{"compound": "CdTc on amorphous ZrO2", "method": "ML-r2SCAN meta-GGA", "remark": "a learned potential made the glass; this method failed a lab check", "gate electrode EWF [eV]": 3.9}
{"compound": "crystalline Hf3VN4/a-Al2O3 interface", "method": "ML-r2SCAN meta-GGA", "remark": "a learned potential made the glass; this method failed a lab check", "gate electrode EWF [eV]": 5.0}
{"compound": "crystalline Al3TiNb4/a-HfO2 interface, with 4.5 O/nm² at the interface", "method": "ML-r2SCAN meta-GGA", "remark": "a learned potential made the glass; this method failed a lab check", "gate electrode EWF [eV]": 3.9}
{"compound": "crystalline V3CdC4/a-Al2O3 interface", "method": "ML-r2SCAN meta-GGA", "remark": "a learned potential made the glass; this method failed a lab check", "gate electrode EWF [eV]": 4.2}
{"compound": "Al3Sb/a-Al2O3 interface", "method": "ML-r2SCAN meta-GGA", "remark": "a learned potential made the glass; this method failed a lab check", "gate electrode EWF [eV]": 3.7}
{"compound": "Ca3Zr on amorphous HfSiO4 with 7 O/nm² between them", "method": "ML-r2SCAN meta-GGA", "remark": "a learned potential made the glass; this method failed a lab check", "gate electrode EWF [eV]": 3.7}
{"compound": "Ru3Cd/a-ZrO2 interface", "method": "ML-r2SCAN meta-GGA", "remark": "a learned potential made the glass; this method failed a lab check", "gate electrode EWF [eV]": 4.1}
{"compound": "largely disordered Zr3Ir/a-ZrO2 interface", "method": "ML-r2SCAN meta-GGA", "remark": "a learned potential made the glass; this method failed a lab check", "gate electrode EWF [eV]": 3.6}